Surrogate-model predictions for real and hypothetical materials (not calculations).

an ML model of the study of adsorption in HSE06+D4 (starting from r²SCAN's structures) predicts that the (110) face of monoclinic Ba$_2$Ir$_3$O$_{12}$Rh [C2] has an adsorption energy of O by HSE06+D4 of 2.0 eV. an ML model of the study of adsorption in HSE06 (starting from r²SCAN+rVV10's structures) gives the (110) face of monoclinic O$_{10}$TeV$_2$Zn$_3$ [P2$_1$/c] an adsorption energy of CO by HSE06 of -0.3 eV. an ML model of the study of adsorption in HSE06 (starting from r²SCAN's structures) gives the (101) face of tetragonal PdPt [P4/mmm] an adsorption energy of COOH by HSE06 of -1.0 eV. ML-DFT (r2SCAN) gives the (001) face of tetragonal N$_7$O$_{24}$PtZr$_{32}$ [P4/mmm] an adsorption energy of H by r2SCAN of -0.3 eV. ML-BEEF-vdW, on RPBE's structures predicts that the (01-18) face of rhombohedral IrNi [R-3m] has an adsorption energy of O by BEEF-vdW of 0.1 eV. an ML model of the study of adsorption in HSE06 (starting from r²SCAN+rVV10's structures) gives the (0001) face of trigonal AsLi$_4$S$_9$Si$_3$Zn$_2$ [P3] an adsorption energy of CO by HSE06 of -0.3 eV. ML-DFT (r2SCAN) predicts that the (312) face of tetragonal Au$_4$Si$_7$Ti$_4$ [I4/mmm] has an adsorption energy of H by r2SCAN of -0.5 eV. an ML model of the study of adsorption in HSE06 (starting from r²SCAN's structures) gives the (10-10) face of hexagonal PRuZr [P-62m] an adsorption energy of OH by HSE06 of -2.0 eV.